These notes report only estimates from a machine-learned model of what the named methods would give, not calculations or measurements. Some random noise has been added.

Using ML-r2SCAN, we find that the interfacial segregation energy (energy at the preferred interface site, taking the semiconductor interior as zero) for the F_i defect at the junction of Re2P and Si(001) (remark: an idealized interface) is -1.7 eV.
System: the C_Si substitutional defect where La5Si3 meets SiGe(001) (remark: an idealized interface); functional: ML-r2SCAN; interfacial segregation energy (energy at the preferred interface site, taking the semiconductor interior as zero): -1.14 eV.
The pair binding energy for one Fe atom in an interstitial position with a single Au interstitial as its nearest neighbour in anatase TiO2 (remark: all defects neutral), according to ML-HSE06, is 1.5 eV.
The binding energy (cost of moving the two defects far apart, all species neutral) obtained with ML-HSE06 for the Cu-on-Ge substitution paired with B at a site normally held by Si at nearest-neighbour distance in SiGe is 0.13 eV.
In this work, the interfacial segregation energy for the Al_Ge substitutional defect at an interface site in the BaSi/Ge(111) stack (remark: an idealized interface) at the ML-r2SCAN level is about -0.15 eV.
Density functional theory with ML-r2SCAN puts the segregation energy (best interface site versus semiconductor bulk, negative values favour pile-up) for P substituting for Si at the junction of HfGe and SiGe(001) (remark: an idealized interface) at -1.8 eV.
What does ML-HSE06 give for the total binding energy (energy released on assembling the neutral cluster from isolated neutral defects) of a cluster of two S and two Sb substituted next to a vacancy in Si (Fd-3m)? 8.8 eV.
The short answer is that the ML-HSE06 binding energy (energy released when two neutral defects form a neutral pair) for bulk 2H-WS2 containing Sb at a site normally held by S and the Mg_W substitutional defect as nearest neighbours is about 0.7 eV.
The ML-HSE06 result for the full dissociation energy (cost of separating the cluster into a vacancy and individual dopants, all neutral) of a complex of one vacancy and one Zn and one In on adjoining lattice sites in Ge is 2.2 eV.
Result for an overlayer of Os(0001) on TaN(10-11) (ε-TaN structure) with F at a coverage of 1/2 ML at the buried interface (remark: this method has passed no lab check, and failed one on pairs that react), ML-r2SCAN+rVV10 level, relaxed work of separation (impurity left on the energetically preferred surface): 0.75 J/m².
For S substituting for Si at the interface of Ta on Si(110) (remark: an idealized interface), the segregation energy (final minus initial energy as the dopant leaves the semiconductor interior for the best interface site) expected from ML-r2SCAN is about -2.5 eV.
The relaxed interfacial work of separation for a film of Sn(100) on 4H-type SiC(11-20) with O at a coverage of 1/3 ML at the interface (remark: not checked against measurements), according to ML-r2SCAN, is 2.46 J/m2.
